Estimated by a model fitted to DFT

ML-predicted HSE06 run on monoclinic ZrO2, Be_i-F_i complex finished: binding energy (positive if they attract) (Fermi level at mid-gap) = 0.9 eV
surrogate HSE06 run on wurtzite GaN, Lu on Ga's site next to interstitial O finished: binding energy (positive if they attract) (Lu_Ga(0) + O_i(0) → Lu_Ga–O_i(0)) = 0.57 eV
ML-HSE06 run on diamond cubic Si [Fd-3m], vanadium (V, which isn't a vacancy) on Si's site next to interstitial Mn finished: binding energy of the complex ((vanadium_Si–Mnᵢ)× formed from vanadium_Si× + Mnᵢ×, energy released on pairing) = 1.29 eV
estimated HSE06 run on α-Al2O3, one La atom in place of a host Al atom with the Li_Al substitutional defect as its nearest neighbour finished: complex binding energy with E_F at the conduction band's bottom = 0.29 eV
surrogate HSE06 run on β-Ga2O3, nearest-neighbor pair of iron substituting for gallium and an arsenic atom occupying an oxygen site finished: charge-neutral pair binding energy = 0.4 eV
estimated HSE06 run on argutite (GeO2), interstitial Cl beside a Cl atom occupying an O site finished: E_B (neutral) = 2.26 eV
ML-HSE06 run on wurtzite ZnO, interstitial Cl next to interstitial Ni finished: binding energy (positive if they attract) (Fermi level at the conduction band's bottom) = 0.29 eV
surrogate HSE06 run on monoclinic HfO2 [P21/c], single Fe atom replacing Hf with Sn occupying one Hf site as its nearest neighbour finished: binding energy of the complex formed via Fe_Hf(+1) + Sn_Hf(+1) → Fe_Hf–Sn_Hf(+2) = -0.08 eV